Machine-learning estimates, not calculations

| formula | functional | work of separation [J/m²] |
|---|---|---|
| monoclinic ScTaO₄(010)/low-BaSi₂O₅(100) stack | surrogate r2SCAN+rVV10 | 0.79 |
| bct In(110)/TiSi₂(021) [Cmcm] stack | surrogate r2SCAN+rVV10 | 1.37 |
| cementite-type Cr₃C(001)/tetragonal Co₂B(101) stack | surrogate r2SCAN+rVV10 | 5.8 |
| rhombohedral InF₃(101̄4)/orthorhombic RbO(011) stack | surrogate r2SCAN+rVV10 | 0.76 |